A fitted model's guesses for possibly hypothetical materials (not first-principles results)

ML-DFT-r2SCAN run on Co (space group Im-3m), dilute Zr solute finished: heat of solution from its element = 0.23 eV